Panel (b): Y2Zr2O7, room-temperature ML-estimated Youngs modulus 232 GPa.